Machine-learning estimates, not calculations

surrogate DFT-HSE06 gives interstitial C neighboring interstitial Na in ferroelectric orthorhombic HfO2 a binding energy (energy released on pairing) for C_i[0] + Na_i[+] ⇌ (C_i-Na_i)[+] of 0.3 eV.